1. ScPtNb$_2$ (001) (Pmmn, #59): ML-r2SCAN E$_{vac}$ − E$_F$ 3.66 eV
2. TiNi$_2$S$_{12}$O$_6$F$_6$ (P$\bar{1}$, #2): ML-r2SCAN+rVV10 m$_e$* 13.4 m₀
3. CaNiBa$_4$ (Cmcm, #63): ML-r2SCAN enthalpy of formation 0.04 eV/atom
4. BaHf$_4$N$_6$ (001) (P2$_1$/c, #14): ML-r2SCAN IP 1.36 eV
5. Ti$_6$Ni$_6$B$_3$P$_2$ (001) (C2, #5): ML-RPBE H adsorption energy (RPBE) -0.69 eV
6. magnesium tetraborate (P6$_5$22, #179): ML-r2SCAN+U m$_e$* 0.65 m₀
7. Al$_{0.875}$Ga$_{0.125}$As$_{0.625}$P$_{0.375}$/InAlAs (62.5% In) heterojunction grown on In$_{0.375}$Al$_{0.625}$As(001): ML-HSE06 with spin–orbit coupling (remark: this method failed a lab check) ΔE$_v$ (Al$_{0.875}$Ga$_{0.125}$As$_{0.625}$P$_{0.375}$ relative to In$_{0.625}$Al$_{0.375}$As) -0.32 eV
8. BaSn$_7$S$_8$ (R3, #146): ML-HSE06, on the structure from r2SCAN+rVV10 high-frequency dielectric constant (HSE06) 8.8
9. Ca3Sc4V2O14 (P21): ML-r2SCAN+rVV10 m$_e$* 8.5 m₀
10. LiY2AgTe4 (P21): ML-r2SCAN+rVV10 m$_e$* 0.61 m₀
11. RhNb3B6 (P6322): ML-r2SCAN plasma frequency 3.93 eV
12. Tl$_4$Nb$_2$Te$_{11}$ (P$\bar{1}$, #2): ML-r2SCAN+rVV10 m$_e$* 1.17 m₀
13. V4Mn5Ga (P21): ML-r2SCAN plasma frequency 3.02 eV
14. NbO/c-BN(001): ML-r2SCAN interface energy E$_{int}$ 0.21 J m⁻²
15. Fm$\bar{3}$m Co$_2$MnAl(100)/I4/mmm Ba$_3$In$_2$O$_6$(001): ML-r2SCAN+rVV10 with HSE06 band edges (remark: this method failed a lab check) Schottky barrier to the conduction band -0.31 eV
16. Ca$_2$ZnNiS$_4$ (P2/m, #10): ML-r2SCAN+U hole effective mass 1.11 m₀
17. V$_6$Cr$_2$B$_3$PdS$_4$ (Cm, #8): ML-r2SCAN enthalpy of formation -0.80 eV/atom
18. AlCr$_3$W$_3$ (R$\bar{3}$m, #166): ML-r2SCAN K$_0$ 257 GPa
19. TaNbTeSe$_3$S$_3$ (C2/c, #15): ML-HSE06 high-frequency dielectric constant 9.6
20. WMoSe$_4$ (0001) (P$\bar{3}$m1, #164): ML-r2SCAN+rVV10 IP 5.28 eV
21. NaLaP$_2$S$_6$ (P$\bar{3}$1c, #163): ML-r2SCAN+rVV10 hole effective mass 2.64 m₀
22. lanthanum scandate (Pnma, #62), temperature: 300 K: ML-r2SCAN+U isotopically pure lattice thermal conductivity 5.1 W/m-K
23. Ba$_3$PtSe$_2$ (Immm, #71): ML-r2SCAN+rVV10 average LTC at 300 K excluding isotope scattering, from r2SCAN Boltzmann transport calculations 3.8 W/m-K
24. bcc cobalt, Co vacancy ($\mathrm{V_{Co}}$) diffusion, path: the easiest: ML-r2SCAN on a learned potential's paths diffusion energy barrier 1.01 eV
25. MnGa4Se5 (P-3m1): ML-r2SCAN estimated band gap 0.88 eV
26. Ti3SbN (Pm-3m): ML-PBEsol rigidity modulus 69 GPa
27. CdHCl (P2$_1$/c, #14): ML-r2SCAN static dielectric constant ε$_0$ 9.4
28. Sc$_2$TiGa$_5$B$_2$ (I$\bar{4}$m2, #119): ML-PBEsol rigidity modulus 80 GPa
29. PuS2 (Fd-3m): ML-HSE06 with spin–orbit coupling m$_e$* 3.6 m₀
30. I4$_1$md NbAs(001) deposited on Fm$\bar{3}$m HfN(100): ML-r2SCAN+rVV10 (remark: this method failed a lab check) interface separation energy 3.09 J m⁻²
31. Os(0001)/Y$_2$O$_3$(110) interface: ML-r2SCAN+rVV10 with HSE06 band edges Schottky barrier to the conduction band 2.54 eV
32. ZnThF$_6$ (Cc, #9): ML-HSE06 estimated band gap 8.00 eV